Estimates for ideal, clean interfaces

estimated r²SCAN+rVV10 run on tetragonal CoPt (001)/tetragonal MoSi₂ (001) interface finished: separation work = 4.4 J m⁻²
estimated r²SCAN+rVV10 run on cubic LaNi₂ (111)/tetragonal HgCdTe₂ (100) [zincblende (110)] interface (remark: this method failed a lab check: work of separation) finished: separation work = 2.03 J m⁻²